Compound, Symmetry, Functional, Predicted VBM–CBM gap [eV]
Ni2SiF8, C2/m, ML-HSE06 hybrid DFT, 6.28
WMo3Ti6Ba3O20, "P-42m, tetragonal", ML-HSE06 hybrid DFT, 0.55